Estimates, from a fitted model

# ML-estimated average atomic volume [Å³]; ML-estimated thermal conductivity [W/m·K]; ML-estimated highest zone-centre phonon frequency [cm⁻¹]; ML-estimated compression modulus [GPa]
LuBCo₃, 12.1 17.6 559 177
Cu₄Br₃, 21 0.77 194 36.5
Co₀.₂Ni₀.₈CO₃, 9.4 4.77 1491 123
PPt, 15.7 19.7 447 186
CsNbS₂, 24 3.07 417 55
RbSi18C14O40, 15.8 6.0 1616 28.7
KCoSeO₄F, 14.6 1.62 909 40.9
HO₅SBrP₃Cl, 18.3 1.32 2113 11.9
Ca₃B₇IO₁₃, 11.7 3.38 1513 82
Sr3Al2P4, 25 2.39 418 56
YAgS₂ [Pnma], 23 1.16 306 61
NdSeClS₃, 25 1.15 449 28.8
Ca3TbRu1.7Pt0.3O9, 12.2 2.44 736 150
B12Eu3Ga5Ru2, 12.1 7.4 867 142
As₇H₆O₂S₅, 18.2 1.55 2037 12.6
GaAlC₂N₃F₅, 13.2 2.75 1873 31.6